Output of a DFT surrogate for possibly hypothetical materials (not calculations):

We ran ML-r2SCAN+rVV10 on the ML TiS3/Ir(100) interface and found that its unrelaxed work of separation W_sep is 3.09 J m⁻². When monolayer Bi2Se3 on TaSe2 is calculated with ML-r2SCAN+rVV10, the unrelaxed work of separation W_sep is 0.26 J m⁻². When the ML PtTe2/VSe2 interface is calculated with ML-r2SCAN+rVV10, the unrelaxed work of separation W_sep is 0.32 J m⁻². We ran ML-r2SCAN+rVV10 on the ML WSSe (Se side down)/ZrSiTe interface and found that its unrelaxed work of separation W_sep is 0.29 J m⁻². We ran ML-r2SCAN+rVV10 on the ML GaTe/PdTe2 interface and found that its unrelaxed work of separation W_sep is 0.26 J m⁻². When the ML ZrNCl/HfTe2 interface is calculated with ML-r2SCAN+rVV10, the unrelaxed work of separation W_sep is 0.20 J m⁻². When the ML h-BN/Pd(100) interface is calculated with ML-r2SCAN+rVV10, the unrelaxed work of separation W_sep is 0.62 J m⁻². When the ML BiOI/Sb(0001) interface is calculated with ML-r2SCAN+rVV10, the unrelaxed work of separation W_sep is 0.23 J m⁻². When the ML antimonene/Ni(100) interface is calculated with ML-r2SCAN+rVV10, the unrelaxed work of separation W_sep is 1.97 J m⁻². When the ML WSi2N4/Ti3C2Cl2 interface is calculated with ML-r2SCAN+rVV10, the unrelaxed work of separation W_sep is 0.30 J m⁻². We ran ML-r2SCAN+rVV10 on monolayer HfSe2 on Ta2Se and found that its unrelaxed work of separation W_sep is 0.38 J m⁻². When the ML PtS2/Sn(100) interface is calculated with ML-r2SCAN+rVV10, the unrelaxed work of separation W_sep is 0.49 J m⁻². We ran ML-r2SCAN+rVV10 on the ML BiOI/Cd(10-10) interface and found that its unrelaxed work of separation W_sep is 0.30 J m⁻². We ran ML-r2SCAN+rVV10 on the ML InSe/Bi(0001) interface and found that its unrelaxed work of separation W_sep is 0.25 J m⁻². We ran ML-r2SCAN+rVV10 on the ML PtSe2/Cr(110) interface and found that its unrelaxed work of separation W_sep is 2.25 J m⁻². We ran ML-r2SCAN+rVV10 on the ML PtS2/Ir(100) interface and found that its unrelaxed work of separation W_sep is 2.19 J m⁻². We ran ML-r2SCAN+rVV10 on monolayer MoSe2 on W(110) and found that its unrelaxed work of separation W_sep is 1.52 J m⁻². We ran ML-r2SCAN+rVV10 on the ML MoSSe (Se side down)/Sb(01-12) interface and found that its unrelaxed work of separation W_sep is 0.36 J m⁻². When the ML GaSe/TiN(100) interface is calculated with ML-r2SCAN+rVV10, the unrelaxed work of separation W_sep is 0.59 J m⁻². We ran ML-r2SCAN+rVV10 on the ML PtS2/TaN(100) interface and found that its unrelaxed work of separation W_sep is 2.85 J m⁻². When the ML PtS2/NiAl(110) interface is calculated with ML-r2SCAN+rVV10, the unrelaxed work of separation W_sep is 1.35 J m⁻². We ran ML-r2SCAN+rVV10 on the ML BiOBr/Au(110) interface and found that its unrelaxed work of separation W_sep is 0.45 J m⁻². When monolayer α-In2Se3 (tetrahedral In down) on VSe2 is calculated with ML-r2SCAN+rVV10, the unrelaxed work of separation W_sep is 0.24 J m⁻². We ran ML-r2SCAN+rVV10 on monolayer BiOBr on As(0001) and found that its unrelaxed work of separation W_sep is 0.24 J m⁻².